crystal, theory, remark, result
PbSnO3/Ba0.5Sr0.5ZrO3 on PbSnO3(001), an ML model of a dielectric-dependent hybrid + spin-orbit coupling, this method failed a lab check, conduction band offset ΔEc (positive if lower in PbSnO3) 1.58 eV
interface of SrHf0.75Zr0.25O3 with Ba0.5Pb0.5Hf0.75Sn0.25O3 on a (001) SrZr0.75Sn0.25O3 substrate, an ML model of a dielectric-dependent hybrid + spin-orbit coupling, this method failed a lab check, conduction band offset ΔEc (positive if lower in SrZr0.25Hf0.75O3) -1.02 eV
interface of Pb0.5Ba0.5ZrO3 with BaSn0.5Zr0.5O3 on a (001) BaHf0.25Ti0.75O3 substrate, an ML model of a dielectric-dependent hybrid + spin-orbit coupling, this method failed a lab check, conduction band offset ΔEc (positive if lower in Ba0.5Pb0.5ZrO3) 1.58 eV
interface of Pb0.5Ba0.5HfO3 with NaTaO3 on a (001) LaGaO3 substrate, an ML model of a dielectric-dependent hybrid + spin-orbit coupling, this method failed a lab check, conduction band offset ΔEc (positive if lower in Ba0.5Pb0.5HfO3) -0.39 eV
interface of β-In0.5Al0.5GaO3 with β-Ga1.75In0.25O3 on a (010) β-Al1.5In0.25Ga0.25O3 substrate, an ML model of a dielectric-dependent hybrid + spin-orbit coupling, this method failed a lab check, conduction band offset ΔEc (positive if lower in β-Al0.5In0.5GaO3) -0.10 eV
interface of SrSn0.25Zr0.75O3 with Pb0.5Ba0.5SnO3 on a (001) BiScO3 substrate, an ML model of a dielectric-dependent hybrid + spin-orbit coupling, this method failed a lab check, conduction band offset ΔEc (positive if lower in SrZr0.75Sn0.25O3) -2.67 eV
interface of β-Ga2O3 with β-Ga0.5Al1.5O3 on a (001) β-Al0.5In0.25Ga1.25O3 substrate, an ML model of a dielectric-dependent hybrid + spin-orbit coupling, this method failed a lab check, conduction band offset ΔEc (positive if lower in β-Ga2O3) 1.25 eV
KNbO3/LaAlO3 on PbTiO3(001), an ML model of a dielectric-dependent hybrid + spin-orbit coupling, this method failed a lab check, conduction band offset ΔEc (positive if lower in KNbO3) 2.49 eV
interface of SrHf0.75Zr0.25O3 with NaSb0.25Nb0.75O3 on a (001) SrHfO3 substrate, an ML model of a dielectric-dependent hybrid + spin-orbit coupling, this method failed a lab check, conduction band offset ΔEc (positive if lower in SrZr0.25Hf0.75O3) -2.56 eV
NaTaO3/NaTa0.5Sb0.5O3 on Ca0.5Pb0.5HfO3(001), an ML model of a dielectric-dependent hybrid + spin-orbit coupling, this method failed a lab check, conduction band offset ΔEc (positive if lower in NaTaO3) 0.28 eV
interface of KSb0.75Nb0.25O3 with KSb0.5Ta0.5O3 on a (001) CaHfO3 substrate, an ML model of a dielectric-dependent hybrid + spin-orbit coupling, this method failed a lab check, conduction band offset ΔEc (positive if lower in KNb0.25Sb0.75O3) 1.94 eV
interface of SrHfO3 with LaScO3 on a (001) SrZr0.5Hf0.5O3 substrate, an ML model of a dielectric-dependent hybrid + spin-orbit coupling, this method failed a lab check, conduction band offset ΔEc (positive if lower in SrHfO3) 0.21 eV
interface of Ca0.5Sr0.5TiO3 with Y0.5Bi0.5Sc0.25Lu0.75O3 on a (001) Ba0.5Sr0.5HfO3 substrate, an ML model of a dielectric-dependent hybrid + spin-orbit coupling, this method failed a lab check, conduction band offset ΔEc (positive if lower in Sr0.5Ca0.5TiO3) 1.51 eV
β-Al0.5Ga1.5O3/β-Al0.75In0.5Ga0.75O3 on β-In0.25Ga1.75O3(010), an ML model of a dielectric-dependent hybrid + spin-orbit coupling, this method failed a lab check, conduction band offset ΔEc (positive if lower in β-Al0.5Ga1.5O3) -0.40 eV
interface of β-AlGa0.75In0.25O3 with β-Ga2O3 on a (010) β-AlGaO3 substrate, an ML model of a dielectric-dependent hybrid + spin-orbit coupling, this method failed a lab check, conduction band offset ΔEc (positive if lower in β-AlIn0.25Ga0.75O3) -0.62 eV
SrSn0.5Ti0.5O3/Sr0.5Pb0.5Hf0.25Ti0.75O3 on BaZr0.25Ge0.75O3(001), an ML model of a dielectric-dependent hybrid + spin-orbit coupling, this method failed a lab check, conduction band offset ΔEc (positive if lower in SrSn0.5Ti0.5O3) -1.27 eV